Estimates for ideal, clean interfaces

According to ML-estimated r²SCAN+rVV10, orthorhombic antimony selenide (100) deposited on orthorhombic indium monosulfide (100) has an ideal work of separation (W_sep) of 0.25 J/m². According to ML-estimated r²SCAN+rVV10, cubic iron(110) deposited on mullite-type Bi2Al4O9(100) (remark: this method failed a lab check: work of separation) has an ideal work of separation (W_sep) of 0.45 J/m². At the ML-estimated r²SCAN+rVV10 level, P4/mmm FePt(100) on P21/c MoO2(100) shows an ideal work of separation (W_sep) of 2.17 J/m². At the ML-estimated r²SCAN+rVV10 level, tetragonal CoGa3(001) deposited on trigonal silver subfluoride (01-11) shows an ideal work of separation (W_sep) of 1.86 J/m². According to ML-estimated r²SCAN+rVV10, monoclinic Nb2Se3(10-1) deposited on cubic RuGe(110) (remark: this method failed a lab check: work of separation) has an ideal work of separation (W_sep) of 0.78 J/m². At the ML-estimated r²SCAN+rVV10 level, titanium disilicide (010) (Cmcm) deposited on fcc cobalt(110) shows an ideal work of separation (W_sep) of 5.05 J/m². According to ML-estimated r²SCAN+rVV10, hexagonal YCu5(0001) deposited on rhombohedral gallium fluoride (0001) (remark: this method failed a lab check: work of separation) has an ideal work of separation (W_sep) of 2.89 J/m². At the ML-estimated r²SCAN+rVV10 level, tetragonal titanium aluminide (001) deposited on cubic gallium arsenide (110) (remark: this method failed a lab check: work of separation) shows an ideal work of separation (W_sep) of 3.17 J/m². According to ML-estimated r²SCAN+rVV10, β-W(100) deposited on tetragonal Nb4O5(100) has an ideal work of separation (W_sep) of 4.75 J/m². According to ML-estimated r²SCAN+rVV10, orthorhombic Ru5Si3(110) deposited on α-Pt2Si(112) has an ideal work of separation (W_sep) of 4.14 J/m². According to ML-estimated r²SCAN+rVV10, hexagonal samarium(0001) deposited on monoclinic Pt6Si5(001) has an ideal work of separation (W_sep) of 3.81 J/m². At the ML-estimated r²SCAN+rVV10 level, B27-TiB(101) deposited on NiAs-type rhodium monotelluride (10-10) shows an ideal work of separation (W_sep) of 3.61 J/m². According to ML-estimated r²SCAN+rVV10, iridium(001) bonded to TiSi-terminated pentatitanium trisilicide (10−11) (remark: this method has passed no lab check, and failed one on pairs that react) has a separation work of 5.64 J/m². According to ML-estimated r²SCAN+rVV10, P4/mmm TiAl(101) on R-3m B6O(01-12) (remark: this method failed a lab check: work of separation) has an ideal work of separation (W_sep) of 3.81 J/m². At the ML-estimated r²SCAN+rVV10 level, F-43m ZnTe(110) on I4/mmm Ba2ZrO4(001) shows an ideal work of separation (W_sep) of 0.41 J/m². At the ML-estimated r²SCAN+rVV10 level, monoclinic Ta2Se3(10-1) deposited on monoclinic zinc metasilicate (110) (remark: this method failed a lab check: work of separation) shows an ideal work of separation (W_sep) of 0.65 J/m². At the ML-estimated r²SCAN+rVV10 level, rutile iridium oxide (101) deposited on orthorhombic InGaN2(010) [wurtzite (10-10)] (remark: this method failed a lab check: work of separation) shows an ideal work of separation (W_sep) of 1.73 J/m². At the ML-estimated r²SCAN+rVV10 level, molybdenum(110) bonded to B-terminated dimolybdenum boride (001) (remark: this method has passed no lab check, and failed one on pairs that react) shows a separation work of 5.39 J/m². According to ML-estimated r²SCAN+rVV10, body-centered tetragonal indium(101) deposited on orthorhombic lanthanum scandate (001) (remark: this method failed a lab check: work of separation) has an ideal work of separation (W_sep) of 0.8 J/m². At the ML-estimated r²SCAN+rVV10 level, I4/mcm Fe2B(101) on I-43d Y2C3(100) shows an ideal work of separation (W_sep) of 2.21 J/m². At the ML-estimated r²SCAN+rVV10 level, tetragonal nickel fluoride (100) deposited on monoclinic aluminum niobate (20-1) shows an ideal work of separation (W_sep) of 0.68 J/m². According to ML-estimated r²SCAN+rVV10, titanium aluminide (101) bonded to niobium pentoxide (100) (remark: this method failed a lab check: a work of adhesion's change between two substrates) has a separation work of 2.07 J/m². At the ML-estimated r²SCAN+rVV10 level, orthorhombic Ta5B6(010) deposited on tetragonal cadmium tin arsenide (101) (remark: this method failed a lab check: work of separation) shows an ideal work of separation (W_sep) of 1.68 J/m². According to ML-estimated r²SCAN+rVV10, orthorhombic Nb5B6(010) deposited on tetragonal titanium trialuminide (101) has an ideal work of separation (W_sep) of 4.01 J/m². According to ML-estimated r²SCAN+rVV10, hexagonal AuSn(10-11) deposited on cubic Pd3Sn(110) has an ideal work of separation (W_sep) of 2.58 J/m². According to ML-estimated r²SCAN+rVV10, I41/amd YSi2(001) on P42/nmc HgI2(001) (remark: this method failed a lab check: work of separation) has an ideal work of separation (W_sep) of 0.36 J/m². According to ML-estimated r²SCAN+rVV10, P-3m1 CaCd2Sb2(0001) on Fm-3m LiI(111) has an ideal work of separation (W_sep) of 0.4 J/m². According to ML-estimated r²SCAN+rVV10, rhombohedral bismuth(01-12) deposited on fcc rhodium(111) has an ideal work of separation (W_sep) of 2.58 J/m². According to ML-estimated r²SCAN+rVV10, fcc palladium(100) deposited on orthorhombic Y4C5(010) has an ideal work of separation (W_sep) of 3.69 J/m². At the ML-estimated r²SCAN+rVV10 level, monoclinic titanium monoxide (20-1) deposited on monoclinic zinc metavanadate (10-1) (remark: this method failed a lab check: work of separation) shows an ideal work of separation (W_sep) of 2.56 J/m². According to ML-estimated r²SCAN+rVV10, iridium(001) bonded to tantalum pentoxide (111) (remark: this method failed a lab check: a work of adhesion's change between two substrates) has a separation work of 1.39 J/m². At the ML-estimated r²SCAN+rVV10 level, rhombohedral antimony(01-15) deposited on orthorhombic Ru5Si3(010) shows an ideal work of separation (W_sep) of 2.4 J/m².